- AlSmO3 (space group #194): ML-r2SCAN + spin-orbit coupling (remark: 4f levels left out) r2SCAN band gap with spin-orbit coupling 4.1 eV
- GaTl3K2Cs2Br8 (space group #123): ML-r2SCAN + spin-orbit coupling r2SCAN band gap with spin-orbit coupling 2.2 eV
- RbBTeSe2S3 (space group #119): ML-r2SCAN + spin-orbit coupling r2SCAN band gap with spin-orbit coupling 1.5 eV
- MoCaN3 (space group #1): ML-r2SCAN + spin-orbit coupling r2SCAN band gap with spin-orbit coupling 0.8 eV
- Ti3Y4O12 (space group #2): ML-r2SCAN + spin-orbit coupling r2SCAN band gap with spin-orbit coupling 3.4 eV
- MgBe4CN2 (space group R-3m): ML-r2SCAN + spin-orbit coupling r2SCAN band gap with spin-orbit coupling 2.3 eV
- AlScCs2F8 (space group #57): ML-r2SCAN + spin-orbit coupling r2SCAN band gap with spin-orbit coupling 7.2 eV
- SrGe3Se6 (space group P21/m): ML-r2SCAN + spin-orbit coupling r2SCAN band gap with spin-orbit coupling 0.3 eV
- Cu2InBS4 (space group I-4): ML-r2SCAN + spin-orbit coupling r2SCAN band gap with spin-orbit coupling 1.6 eV
- InTaF6 (space group R-3m): ML-r2SCAN + spin-orbit coupling r2SCAN band gap with spin-orbit coupling 4.2 eV
- ZnHgTl2F6 (space group #123): ML-r2SCAN + spin-orbit coupling r2SCAN band gap with spin-orbit coupling 2.7 eV
- B16H10F2O3 (space group #2): ML-r2SCAN + spin-orbit coupling r2SCAN band gap with spin-orbit coupling 3.8 eV